Estimated by a model fitted to DFT

Within ML-estimated HSE06, C migration by the interstitial mechanism in HfSiO4 (space group I41/amd) (zircon-type, charge +2) is found to have a migration barrier of 1.75 eV.

Within ML-estimated r²SCAN, migration of the Ni_C–V_C pair in tantalum carbide (space group Fm3̄m) (rock-salt) is found to have a migration barrier of 3.99 eV.

Within ML-predicted r²SCAN, interstitial Co (Coᵢ) diffusion in tin monoxide (space group P4/nmm) (tetragonal, q = +2) is found to have a migration barrier of 0.62 eV.

Interstitial Ge (Geᵢ) diffusion in boron arsenide (space group F4̄3m) (zinc-blende, q = +2) was studied in ML-r²SCAN, where its migration barrier equals 1.91 eV.

Within ML-predicted r²SCAN, interstitial Se (Seᵢ) diffusion in cadmium telluride (space group F4̄3m) (zinc-blende, q = +1) is found to have a migration barrier of 0.62 eV.

Within ML-r²SCAN, W migration by the vacancy mechanism in ZnSe (space group F-43m) (zinc-blende, on Zn's site, paired with a vacancy of Zn, charge -3) is found to have a migration barrier of 1.59 eV.

Within estimated r²SCAN, interstitial N (Nᵢ) diffusion in lanthanum aluminate (space group R3̄c) (rhombohedral, q = -1) is found to have a migration barrier of 1.33 eV.

Within ML-estimated r²SCAN, migration of the Ta_Pt–V_Pt pair in platinum (space group Fm3̄m) (fcc) is found to have a migration barrier of 1.35 eV.

Within surrogate r²SCAN, migration of the P_Ti–V_Ti pair in titanium (space group P6₃/mmc) (hcp) is found to have a migration barrier of 1.24 eV.

Migration of the Cd_Zr–V_Zr pair in zirconia (space group P2₁/c) (monoclinic, q = -6) was studied in surrogate HSE06, where its migration barrier equals 2.24 eV.

Within estimated r²SCAN, interstitial Cu (Cuᵢ) diffusion in silica (space group P3₂21) (α-quartz, q = +2) is found to have a migration barrier of 0.15 eV.

Migration of the Cl_O–V_O pair in beryllium oxide (space group P6₃mc) (wurtzite, q = +1) was studied in estimated HSE06, where its migration barrier equals 5.75 eV.

Interstitial Mo (Moᵢ) diffusion in gallium nitride (space group P6₃mc) (wurtzite, q = +4) was studied in estimated HSE06, where its migration barrier equals 1.83 eV.

Within ML-estimated r²SCAN, S migration by the vacancy mechanism in Co (space group P63/mmc) (hcp, on Co's site, paired with a vacancy of Co) is found to have a migration barrier of 0.82 eV.

Interstitial Cu (Cuᵢ) diffusion in zinc sulfide (space group F4̄3m) (zinc-blende, q = 0) was studied in ML-predicted r²SCAN, where its migration barrier equals 0.4 eV.

Interstitial Sb (Sbᵢ) diffusion in germanium (space group Fd3̄m) (diamond-cubic, q = +3) was studied in ML-r²SCAN, where its migration barrier equals 1.37 eV.

Interstitial Pd (Pdᵢ) diffusion in gallium antimonide (space group F4̄3m) (zinc-blende, q = +2) was studied in ML-predicted r²SCAN, where its migration barrier equals 0.6 eV.

Migration of the Lu_Ni–V_Ni pair in nickel (space group Fm3̄m) (fcc) was studied in ML-estimated r²SCAN, where its migration barrier equals 1.51 eV.

Interstitial vanadium diffusion in lithium tantalate (space group R3c) (rhombohedral, q = +5) was studied in ML-predicted r²SCAN, where its migration barrier equals 3.16 eV.

Within ML-r²SCAN, interstitial In (Inᵢ) diffusion in hafnium oxide (space group Pca2₁) (polar orthorhombic, q = +3) is found to have a migration barrier of 2.02 eV.

C migration by the interstitial mechanism in Si2N2O (space group Cmc21) (orthorhombic, charge -2) was studied in estimated r²SCAN, where its migration barrier equals 2.18 eV.

Within estimated r²SCAN, Au migration by the vacancy mechanism in TiN (space group Fm-3m) (rock-salt, on N's site, paired with a vacancy of N) is found to have a migration barrier of 3.47 eV.

Within surrogate r²SCAN, Br migration by the interstitial mechanism in TiO2 (space group I41/amd) (anatase, charge +3) is found to have a migration barrier of 1.32 eV.

Within ML-estimated r²SCAN, migration of the Cl_O–V_O pair in magnesium oxide (space group Fm3̄m) (rock-salt, q = +1) is found to have a migration barrier of 4.61 eV.

Within ML-predicted HSE06, migration of the Re_Si–V_Si pair in silicon (space group Fd3̄m) (diamond-cubic, q = +2) is found to have a migration barrier of 2.12 eV.

Interstitial Ta (Taᵢ) diffusion in aluminum arsenide (space group F4̄3m) (zinc-blende, q = +2) was studied in surrogate r²SCAN, where its migration barrier equals 1.98 eV.

Interstitial In (Inᵢ) diffusion in silicon carbide (space group F4̄3m) (3C, q = +3) was studied in estimated HSE06, where its migration barrier equals 3.34 eV.

Within surrogate r²SCAN, interstitial N (Nᵢ) diffusion in tin dioxide (space group P4₂/mnm) (rutile, q = -3) is found to have a migration barrier of 1.56 eV.

Migration of the Nb_La–V_La pair in lanthanum oxide (space group P3̄m1) (hexagonal, q = -2) was studied in ML-HSE06, where its migration barrier equals 2.05 eV.

Within surrogate r²SCAN, Cl migration by the interstitial mechanism in MoS2 (space group P63/mmc) (bulk 2H, charge +1) is found to have a migration barrier of 0.73 eV.

Within estimated r²SCAN, interstitial C (Cᵢ) diffusion in gallium arsenide (space group F4̄3m) (zinc-blende, q = -2) is found to have a migration barrier of 1.21 eV.

Within ML-predicted r²SCAN, interstitial Y (Yᵢ) diffusion in boron nitride (space group F4̄3m) (zinc-blende, q = +3) is found to have a migration barrier of 2.56 eV.